Surrogate-model predictions

We ran ML-r2SCAN+rVV10 on I4/mmm TiGa3(001) on Fd-3m LaNi2(111) and found that its work of separation is 2.34 J/m².
We ran ML-r2SCAN+rVV10 on P21/m Ta2Se3(10-1) on P42/mcm AgTaF6(001) (remark: this method failed a lab check: work of separation) and found that its work of separation is 0.42 J/m².
When Pm-3m BaNbO3(100) on Pm-3m SrTiO3(100) is calculated with ML-r2SCAN+rVV10 (remark: this method failed a lab check: work of separation), the work of separation is 2.96 J/m².
When a cubic LaCd(111)/monoclinic TaTe2(20-1) stack is calculated with ML-r2SCAN+rVV10, the work of separation is 1.52 J/m².
We ran ML-r2SCAN+rVV10 on an orthorhombic LaScO3(100)/orthorhombic LaGaO3(100) stack and found that its work of separation is 3.03 J/m².
We ran ML-r2SCAN+rVV10 on a fcc Rh(110)/hexagonal BaAg5(10-10) stack and found that its work of separation is 2.74 J/m².
We ran ML-r2SCAN+rVV10 on a cubic MgAu(110)/orthorhombic YCuS2(100) stack (remark: this method failed a lab check: work of separation) and found that its work of separation is 0.8 J/m².
When an α-W(100)/orthorhombic SrSn(001) stack is calculated with ML-r2SCAN+rVV10, the work of separation is 2.33 J/m².
When a tetragonal ZnF2(100)/orthorhombic BaB2Se6(001) stack is calculated with ML-r2SCAN+rVV10, the work of separation is 0.41 J/m².
We ran ML-r2SCAN+rVV10 on a rhombohedral RbLaO2(0001)/hexagonal MoTe2(0001) stack and found that its work of separation is 0.28 J/m².
When an orthorhombic VB(010)/cubic Ti2C(110) stack is calculated with ML-r2SCAN+rVV10, the work of separation is 4.99 J/m².
We ran ML-r2SCAN+rVV10 on a rhombohedral RbLaS2(10-11)/tetragonal MgSiAs2(110) stack and found that its work of separation is 0.68 J/m².
When a hexagonal Ho(10-10)/trigonal Li2CeP2(0001) stack is calculated with ML-r2SCAN+rVV10 (remark: this method failed a lab check: work of separation), the work of separation is 1.64 J/m².
We ran ML-r2SCAN+rVV10 on a delafossite PtCoO2(01-12)/orthorhombic CsCuO(110) stack (remark: this method failed a lab check: work of separation) and found that its work of separation is 0.63 J/m².
We ran ML-r2SCAN+rVV10 on a hexagonal PdTe(0001)/cubic LuMg(100) stack and found that its work of separation is 3.9 J/m².
We ran ML-r2SCAN+rVV10 on a bcc Li(110)/cubic Ni3Ge(100) stack and found that its work of separation is 2.54 J/m².
When a hexagonal MoSe2(0001)/orthorhombic RuP2(001) stack is calculated with ML-r2SCAN+rVV10, the work of separation is 0.85 J/m².
When a hexagonal Co(0001)/tetragonal SrCu2O2(101) stack is calculated with ML-r2SCAN+rVV10 (remark: this method failed a lab check: work of separation), the work of separation is 0.98 J/m².
When a CsCl-type PrHg(110)/orthorhombic V6Si5(011) stack is calculated with ML-r2SCAN+rVV10, the work of separation is 2.38 J/m².
We ran ML-r2SCAN+rVV10 on a tetragonal Ir3Si(101)/cubic LuPd(110) stack and found that its work of separation is 4.09 J/m².
We ran ML-r2SCAN+rVV10 on a cubic SrPd2(100)/cubic ScSb(100) stack and found that its work of separation is 1.73 J/m².
We ran ML-r2SCAN+rVV10 on a tetragonal TlInTe2(110)/orthorhombic CaB2O4(001) stack and found that its work of separation is 0.26 J/m².
When P21/c LaTaO4(001) on Pnma YScO3(100) is calculated with ML-r2SCAN+rVV10, the work of separation is 1.7 J/m².
We ran ML-r2SCAN+rVV10 on a hexagonal Co(10-10)/cubic LaCd(100) stack and found that its work of separation is 3.65 J/m².
When Fm-3m Pt(110) on P4/nmm SnO(001) is calculated with ML-r2SCAN+rVV10 (remark: this method failed a lab check: work of separation), the work of separation is 2.41 J/m².
We ran ML-r2SCAN+rVV10 on Ca(001) on a rutile-type GeO2(110) substrate (remark: this method failed a lab check: a work of adhesion's change between two substrates) and found that its work of separation is 2.59 J/m².
We ran ML-r2SCAN+rVV10 on NiAl(110) on a ZnF2(110) substrate (remark: this method failed a lab check: a work of adhesion's change between two substrates) and found that its work of separation is 0.84 J/m².
We ran ML-r2SCAN+rVV10 on a tetragonal TaP(103)/CrB-type TaB(001) stack and found that its work of separation is 3.49 J/m².
When a fcc Cu(111)/cubic HoTe(100) stack is calculated with ML-r2SCAN+rVV10, the work of separation is 1.71 J/m².
We ran ML-r2SCAN+rVV10 on I4/mmm SrGa4(112) on Pnma TcP3(100) (remark: this method failed a lab check: work of separation) and found that its work of separation is 1.48 J/m².
We ran ML-r2SCAN+rVV10 on Pm-3m Ca3SnO(110) on Imma BaPbO3(121) and found that its work of separation is 2.52 J/m².
We ran ML-r2SCAN+rVV10 on a rock-salt InTe(111)/α-Ti3SiC2(0001) stack and found that its work of separation is 2.85 J/m².